- BaCl3H4N in Pnma, #62: ML-HSE06 normal-incidence reflectance below the band gap 0.0604
- Mo(110) on Mo5Si3(101) (W5Si3 structure): ML-r2SCAN+rVV10 (remark: this method failed a lab check) equilibrium wetting angle θ_eq 66 °
- monoclinic ZrSe3(001)/orthorhombic Ag2BaSnSe4(010): ML-r2SCAN+rVV10 interface dipole potential -0.03 eV
- Sc2NbC2N in P-3m1: ML-r²SCAN ρ_calc 5.27 g/cm3
- As2Br4CdF6H10S4 in C2/c, #15: ML-r2SCAN+rVV10 F_vib(200 K) 105.8 meV per atom
- Bi2Ti5V in P-4m2, #115: ML-r²SCAN degree of spin polarisation at the Fermi energy -5 %
- Am3Cl20Ge3Pu6Tl3 in C2/m, #12: ML-r2SCAN+rVV10 rms Fermi velocity ⟨v_F²⟩^(1/2) 0.576 ×10⁵ m/s
- Cu2S2Se2SiZn in C2, #5, phosphorus at the silicon position: ML-r2SCAN with HSE06 band edges (remark: further charges may be stable) donor ionization energy (+1/0) 0.79 eV
- O8Ra6Si in Fm-3m, #225: ML-r²SCAN refractive index anisotropy (Δn) 0.002
- CsBaNbBi2O7 in P21/m: ML-HSE06 predicted lowest direct bandgap 3.15 eV
- AgNi4Sc in P4mm, #99: ML-r²SCAN interband contribution to ε_2 at 3 eV 11.6
- GdSn4W6 in R-3m, #166: ML-r²SCAN volume scaling exponent of the magnetic moment 0.18